Rough figures, taken from calculations and perturbed at random.

System: In0.375Al0.625P/GaAs0.625P0.375 on GaAs(001); functional: approximate HSE06 + SOC; valence band discontinuity ΔEv (positive if higher in In0.375Al0.625P): about -0.66 eV.
With the approximate HSE functional, the metastable ε(3−/2−) − Ev for Ca on Hf's site next to La on Hf's site in monoclinic HfO2 (P21/c) works out to 1.56 eV.
Here the ε(3−/1−) − Ev for C on O's site next to interstitial H in monoclinic HfO2 (P21/c) is given by approximate PBE0 as about 5.71 eV.
Here the valence band discontinuity ΔEv (positive if higher in InN) for a film of InN (11-20) on CoCr2O4 (100) is given by approximate r²SCAN+rVV10 with HSE06 band edges as about 0.31 eV.
The short answer is that the approximate HSE E_seg (relative to bulk Si0.5Ge0.5) for Zn substituting for Ge or Si at the Si0.5Ge0.5/Si(001) heterointerface (2D concentration of 1.69×10¹⁴ atoms per cm²) (remark: the alloy is an ordered stand-in) is about 0.0 eV.
The table lists the approximate HSE06 + SOC valence band discontinuity ΔEv (positive if higher in GaN) for GaN/InxAl1−xN (x = 0.375), coherently strained to (0001)-oriented GaN (remark: this method failed a lab check: barrier for holes) as -0.08 eV.
Approximate r²SCAN (VASP, relaxed) segregation energy relative to the bulk for C_Si in the film at the a-Ti0.50(Si,Ge)0.50/Si0.5Ge0.5 interface (sample 12, site 6, neighbors: 4 Ti, 1 Ge, 1 Si): -0.40 eV.
If approximate r²SCAN is used for Ge on Si's site next to S on Si's site in diamond cubic Si (Fd-3m), the resulting minimum computed energy of the pair at 5.45 Å relative to the pair at its shortest separation (total charge +2) is 0.2 eV.
We report the approximate HSE barrier to migration in the [0 1 0] direction for interstitial Ni diffusion in orthorhombic yttrium fluoride (neutral) as 1.09 eV.
With approximate HSE06 + SOC, the change in electron barrier height (ΔΦB,n) for Sn for Si in plane 4 (site 1, with 2 Ge and 2 Si as neighbours) at a contact of amorphous Ti0.50(Si,Ge)0.50 on Si0.5Ge0.5, sample 13 is 0.0 eV.
The segregation energy relative to the bulk for the tin impurity occupying silicon site 1 in plane 4, surrounded by 4 Si, at an amorphous Mo0.33Si0.67 contact on silicon (sample 3), according to approximate HSE06 + SOC, is 0.1 eV.
Within the approximate r²SCAN+rVV10 with HSE06 band edges approximation, the valence band discontinuity ΔEv (positive if higher in BiITe) for the HfSe3/BiITe vdW heterojunction (remark: this method failed a lab check: barrier for holes) takes the value about 0.0 eV.
In the approximate HSE description of the Si0.5Ge0.5/Si(111) heterointerface (remark: the alloy is an ordered stand-in), the valence band discontinuity ΔEv (positive if higher in Si0.5Ge0.5) is 0.35 eV.
Applied to the S-doped a-Ti0.62(Si,Ge)0.38/Si0.5Ge0.5 contact stack (sample 1, dopant substituted for Ge at site 10 of the amorphous film, local environment of 8 Ti and 1 Si), approximate r²SCAN (VASP, relaxed) gives the segregation energy relative to the bulk as about -3.21 eV.
Next is MnSb (10-11)/InSe (0001) [P63/mmc] (remark: this method failed a lab check: a barrier's change between two metals on one substrate), where approximate r²SCAN+rVV10 with HSE06 band edges puts the Schottky barrier Φp at about 0.20 eV.
For the grain boundary segregation free energy for Ca-doped Cu at 550 K, the approximate r²SCAN value is about -1.34 eV.
